Estimates from a network trained on simulations for real and hypothetical materials.

We ran ML-r²SCANh on calcium mercury titanium oxide (CaHg₃Ti₄O₁₂) [R3] and found that its static permittivity is 116.